Approximate values: calculated results with some random noise added.

For Vac_In-mediated Ti_In diffusion in In2O3 (Ia-3, No. 206, bixbyite, 2- charge state) (remark: The lowest form's or the saddle's largest moves, in the smaller cell and then in HSE06, add up to over 0.8 Å, so HSE06's value is less sure), the approximate r²SCAN migration barrier (in all three dimensions) is about 2.54 eV.
Here the conduction offset (film less substrate) for the La2Hf2O7(110)/LiO(11-20) heterointerface is given by approximate r2SCAN+rVV10 with HSE06 band edges as 0.71 eV.
The entry for S replacing O next to a Hf vacancy defect in m-HfO2 (remark: S_O–v_Hf can rearrange into a lower defect) records the approximate HSE06 metastable transition level below conduction band (-1/-2) as 2.8 eV.
Modelling the NbS2–ML TiS3 interface with approximate r2SCAN+rVV10, one finds that the unrelaxed work of separation is about 0.66 J/m².
The value we adopt for the approximate HSE06 top of the highest hop in which the guest moves of Vac_Ge-mediated Y_Ge diffusion in GeO2 (P42/mnm, No. 136, rutile, 5- charge state) (remark: The guest and the vacancy have formal charges of one sign, so they may repel, and be kept together only by the definition) is about 2.38 eV.
Note that the approximate r2SCAN+rVV10 with HSE06 band edges valence offset (film less substrate) for the Bi2Se3(0001)/InP(111)B heterointerface is about 0.7 eV.
For a system consisting of Si replacing Hf next to Si replacing Hf in polar orthorhombic HfO2 (Pca21, No. 29), the approximate HSE06 transition level above valence band (+1/0) is about 1.19 eV.
Applied to Mg replacing Al next to an O vacancy defect in corundum (Al2O3), approximate HSE06 gives the binding energy (positive if they attract) (between neutral defects) as about 4.4 eV.
[approximate r²SCAN] The binding energy (positive if they attract) (N_O(-1) + Ti_Hf(0) → N_O–Ti_Hf(-1)) for N replacing O next to Ti replacing Hf in ordered Hf0.5Zr0.5O2 (Pc, No. 7, chemically ordered alloy) is about 0.12 eV.
For a system consisting of Si replacing Ga next to an O vacancy defect in beta-Ga2O3 (C2/m, No. 12) (remark: Si_Ga–v_O(+3) has rearranged away from the named sites), the approximate r²SCAN transition level above valence band (+3/+1) is 2.28 eV.
The predicted metastable transition level below conduction band (0/-1) for Si replacing Zr next to interstitial H in monoclinic ZrO2 (P21/c, No. 14), using approximate HSE06, is about 3.00 eV.
Here the metastable transition level below conduction band (+2/+1) for S on O's site next to interstitial O in monoclinic HfO2 (P21/c) (remark: S_O–O_i(+2) has rearranged away from the named sites) is given by approximate HSE06 as 1.97 eV.
In the case of O in place of N at the interface of AlN on GaN(0001) (2.85×10¹⁴ per cm²), the segregation energy (from the interior of AlN) from approximate r²SCAN is about -0.46 eV.
